tetragonal Zn$_{2}$ZrO$_{4}$ in P4$_{3}$22 (calculated at 300 K) was studied in ML-r2SCAN, where its κ$_{L}$ along c equals 4.3 W/m·K.
orthorhombic MgW$_{2}$O$_{5}$ in Cmcm (calculated at 300 K) was studied in ML-r2SCAN+U, where its κ$_{L}$ along c equals 6.7 W/m·K.
AgKRbF6 in Cm (300 K) was studied in ML-r2SCAN, where its κ$_{L}$ along c equals 0.89 W/m·K.
Within ML-r2SCAN, tetragonal ordered Ba$_{0.8}$Ca$_{0.2}$F$_{2}$ in I4/m (calculated at 300 K) is found to have a κ$_{L}$ along c of 3.02 W/m·K.